Surrogate-model predictions

Substitutional Na on the Al site directly beside Ti occupying one Al site in 2H-AlN was studied in ML-predicted HSE06, where its fixed-charge binding energy (q = +1) equals 0.5 eV. Vacancy-mediated C diffusion in Y3Al5O12 (Ia-3d) (garnet, on O's site, paired with a vacancy of O, charge -2) was studied in estimated r2SCAN, where its migration barrier equals 3.49 eV. Within ML-HSE06, a complex of a Si_Ge substitution and a Sn_Ge substitution in alpha-Ge is found to have a binding energy evaluated at the conduction band's bottom of 0.01 eV. As in interstitial configuration in the +3 charge state in GeO2 (rutile) was studied in ML-predicted r2SCAN, where its migration barrier equals 2.02 eV. Se on the S site paired with a S vacancy [+2] in zinc-blende ZnS was studied in surrogate r2SCAN, where its kinetic barrier to long-range diffusion equals 1.79 eV. Within ML-predicted r2SCAN, interstitial Au [-1] in ZnSe (zinc-blende) is found to have a migration barrier of 0.76 eV. Within ML-estimated HSE06, a nearest-neighbor pair of interstitial Cr and a Ca vacancy in CaF2 (Fm-3m) is found to have a binding energy for v_Ca(-2) + Cr_i(+3) → v_Ca–Cr_i(+1) of 4.07 eV. Within ML-r2SCAN, the -1 state of H(i) in rhombohedral LiTaO3 is found to have an energy barrier for diffusion (excluding formation) of 0.92 eV. Within ML-estimated HSE06, a complex of an extra N atom between lattice sites and Br substituting for C at nearest-neighbour separation in 4H-SiC (P63mc) (remark: shallow levels aren't counted) is found to have a thermodynamic +1/0 level above the valence band of 2.28 eV. Within ML-predicted HSE06, the nearest-neighbour configuration of the H interstitial and the Re_Si substitutional defect in silicon is found to have a binding energy, neutral complex from neutral partners of 1.99 eV. A Sc_Be substitution beside carbon substituting for oxygen in wurtzite BeO was studied in ML-estimated HSE06 (remark: shallow levels aren't counted), where its ε(+4/+3) measured down from the conduction band edge equals 8.74 eV. Within ML-HSE06, Na substituting for Zr immediately neighbouring Be substituting for Hf in Hf0.5Zr0.5O2 in hafnia's polar orthorhombic form, with Hf and Zr in alternate (001) planes is found to have a binding energy of the neutral pair of 1.93 eV. Within ML-HSE06, O occupying one P site directly beside the Lu-on-Ga substitution in zinc-blende GaP (F-43m) is found to have a binding energy (Fermi level at mid-gap) of 0.88 eV. Interstitial H beside a Bi atom occupying a C site in diamond (C) was studied in estimated HSE06, where its binding energy (positive if they attract) (Bi_C(-1) + H_i(-1) → Bi_C–H_i(-2)) equals -0.33 eV. The nearest-neighbour configuration of F occupying one O site and the Be-on-Al substitution in α-Al2O3 was studied in ML-HSE06 (remark: shallow levels aren't counted), where its ε(0/-2) referenced to the valence band edge equals 7.96 eV. Hf on La's site next to Mg on La's site in hexagonal La2O3 was studied in ML-predicted HSE06 (remark: shallow levels aren't counted), where its distance of the +1/0 level below the conduction band equals 4.62 eV.